Compound, Symmetry, System, Theory, Remark, (0/1−) defect level above the top of the valence band [eV]
NaLi5MgTe4, Cmcm, interstitial H, ML-r2SCAN with HSE06 band edges, further charges may be stable, 1.4
Na₂ScInS₄, R3̄m, Mg_Sc, ML-r2SCAN+rVV10 with HSE06 band edges, further charges may be stable, 0.4
AgAlGe2O6, C2/c, Ni on Al's site, ML-r2SCAN with HSE06 band edges, further charges may be stable, 1.6
ordered In₀.₁₂₅Ga₀.₈₇₅As, F4̄3m, Mn_Ga, ML-r2SCAN with HSE06 band edges, further charges may be stable, 0.2
magnesium tungsten oxide, P2/c, Cu_Mg, ML-r2SCAN with HSE06 band edges, further charges may be stable, 3.6
Mo₂Se₃O, P3m1, v_Se, ML-hybrid DFT (HSE06), further charges may be stable, 1.0
Ca2Al2Zr2O9, Pbcn, Zr on Ca's site, ML-r2SCAN with HSE06 band edges, further charges may be stable, 5.6
PbGeO4, I-4, Al on Pb's site, ML-r2SCAN with HSE06 band edges, further charges may be stable, 1.7
HAs2PO6, P21/c, interstitial O, ML-DD-RSH-CAM, further charges may be stable, 3.5
AgPrSe₂, R3̄m, v_Ag, ML-hybrid DFT (HSE06), further charges may be stable; 4f levels left out, 0.0
polar orthorhombic hafnium dioxide, Pca2₁, vanadium substitutional on Hf, ML-PBE0, further charges may be stable, 2.5
Li₃NbTe₄, P4̄3m, v_Te, ML-DD-RSH-CAM, further charges may be stable, 2.8
YZnAsO, Cc, C_As, ML-hybrid DFT (HSE06), further charges may be stable, 0.1
ordered In₀.₂Ga₀.₈Sb, Imm2, Sr_In, ML-r2SCAN+rVV10 with HSE06 band edges, further charges may be stable, 0.0
Li2MgGeSe4, I-4, Al on Mg's site, ML-r2SCAN with HSE06 band edges, further charges may be stable, 2.7
Ga5As3S3, Pmm2, As on S's site, ML-DD-RSH-CAM, further charges may be stable, 0.6
garnet-type Ca₃Zn₃Te₂O₁₂, -, Rh_Te, ML-hybrid DFT (HSE06), further charges may be stable, 1.2
Al₅H₃N₆, Pmc2₁, O_N, ML-DFT (r2SCAN), further charges may be stable, 4.2
Ag3NbSe2S2, Cmm2, N on S's site, ML-DD-RSH-CAM, further charges may be stable, 1.0
Ra₈Y₆Al₁₀B₆O₄₁, P1̄, Hf_Al, ML-r2SCAN with HSE06 band edges, further charges may be stable, 5.5
KLiBeH₄, P2₁/m, Fe_Li, ML-hybrid DFT (HSE06), further charges may be stable, 5.0
Sr6YRh(BO3)6, R-3, N on O's site, ML-r2SCAN with HSE06 band edges, further charges may be stable, 2.5
silver tetrafluoroaurate, I4/mcm, O_F, ML-r2SCAN with HSE06 band edges, further charges may be stable, 2.1
Mg2CdZn2Te5, I-4m2, Li on Mg's site, ML-r2SCAN+rVV10 with HSE06 band edges, further charges may be stable, 0.2
Sr5PbTe6, C2/m, Be on Sr's site, ML-r2SCAN+rVV10 with HSE06 band edges, further charges may be stable, 2.4
Ge(SO3)2, P21/c, P on O's site, ML-hybrid DFT (HSE06), further charges may be stable, 3.6
Co₂MnSe₄, Fd3̄m, v_Mn, ML-hybrid DFT (HSE06), further charges may be stable, 0.4
K2TeO3, P-3, N on Te's site, ML-r2SCAN with HSE06 band edges, further charges may be stable, 2.7
Al₂Ti₂O₇, C2/m, v_Ti, ML-r2SCAN with HSE06 band edges, further charges may be stable, 2.4
Zn2Ge2AsP3, C2, As vacancy, ML-DD-RSH-CAM, further charges may be stable, 0.7
AlRhF₆, R3̄, Rhᵢ, ML-DD-RSH-CAM, further charges may be stable, 7.0
Co₂SnO₅, Pnnm, Ta_Co, ML-hybrid DFT (HSE06), further charges may be stable, 2.7